# Properties predicted by machine learning for known or invented materials

indium trihydride (InH3) (Pnnm) / ML-r²SCAN / effective mass of a hole (m*_h) 0.67 m_e
Sr2InPO6 (P2_1/c) / ML-r²SCAN / effective mass of a hole (m*_h) 2.71 m_e
Ca4HfZrO8 (P-1) / ML-r²SCAN / effective mass of a hole (m*_h) 4.1 m_e
C22H24Cd2N10O12Ca2 (P-1) / ML-r²SCAN+rVV10 / effective mass of a hole (m*_h) 15.4 m_e
LiCa2Y2AsS4 (C2/m) / ML-r²SCAN+rVV10 / effective mass of a hole (m*_h) 0.66 m_e
C3H10FNO3 (P2_1/m) / ML-r²SCAN+rVV10 / effective mass of a hole (m*_h) 12.1 m_e
Zn2SnGeSb4 (I-4) / ML-HSE06 with spin-orbit coupling where it matters, averaged at 300 K, over all directions / average effective mass of holes with the HSE06 hybrid functional 0.233 m_e
radium gadolinium americium oxide Ra2GdAmO6 (Fm-3m) / ML-r²SCAN / effective mass of a hole (m*_h) 3.6 m_e
Dy2Y4In4Se10S3 (P3m1) / ML-r²SCAN+rVV10 / effective mass of a hole (m*_h) 0.84 m_e
francium rubidium thallium bromide Fr2RbTlBr6 (Fm-3m) / ML-r²SCAN+rVV10 / effective mass of a hole (m*_h) 2.50 m_e
cadmium cerium hafnium oxide Cd3CeHf2O9 (P-3m1) / ML-r²SCAN / effective mass of a hole (m*_h) 1.82 m_e
ZrI2Br2 (C2/c) / ML-r²SCAN+rVV10 / effective mass of a hole (m*_h) 1.76 m_e